- a-Y₄₇Hf₁₆Te₃₇: ML-r²SCAN (remark: a learned potential made the glass) DC dielectric constant 17.9
- amorphous 83.5Y₂O₃·16.5HfO₂: ML-r²SCAN (remark: a learned potential made the glass) DC dielectric constant 18.6
- a-B₀.₄₁Si₀.₄₁Hf₀.₁₈O₀.₇₁₈N₀.₇₁₈: ML-r²SCAN (remark: a learned potential made the glass) DC dielectric constant 7.8
- a-Ge₃₁As₇Se₅₅S₇: ML-r²SCAN (remark: a learned potential made the glass) DC dielectric constant 9.5
- amorphous 62Ta₂O₅·34Al₂O₃·4Bi₂O₃: ML-r²SCAN (remark: a learned potential made the glass) DC dielectric constant 14.1
- amorphous Si89Zr6Al5 oxide: ML-r²SCAN (remark: a learned potential made the glass) DC dielectric constant 4.26
- a-Ag₆₃Sb₂₂S₁₅: ML-r²SCAN (remark: a learned potential made the glass) DC dielectric constant 24.3
- amorphous 70.8TiO₂·25WO₃·4.2Bi₂O₃: ML-r²SCAN (remark: a learned potential made the glass) DC dielectric constant 24.3
- amorphous 52SnO₂·43MgO·5ZnO: ML-r²SCAN (remark: a learned potential made the glass) DC dielectric constant 13.2
- Si–La–O–N glass (22 at.% Si, 19.5 at.% La, 28.6 at.% O and 29.8 at.% N): ML-r²SCAN (remark: a learned potential made the glass) DC dielectric constant 17.8
- a-Zr₂₅Sb₃₃Se₄₂: ML-r²SCAN (remark: a learned potential made the glass) DC dielectric constant 27.2
- amorphous 64.9TiO₂·23La₂O₃·12.2B₂O₃: ML-r²SCAN (remark: a learned potential made the glass) DC dielectric constant 21.8